Q: What does ML-PBEsol give for CsCo2P2 (P4mm, tetragonal)?
A: The electron-phonon resistivity at 300 K is 22 μΩ·cm.

Task: estimate the ML-r2SCAN result for SmPd5B4 (Cmmm).
Answer: electron-phonon resistivity at 300 K 40 μΩ·cm

Task: estimate the ML-PBEsol + spin-orbit coupling result for Ta4AlIr (Cmcm, orthorhombic).
Answer: electron-phonon resistivity at 300 K 54 μΩ·cm

Q: What does ML-r2SCAN give for AuSn2 (Fm-3m)?
A: The electron-phonon resistivity at 300 K is 14 μΩ·cm.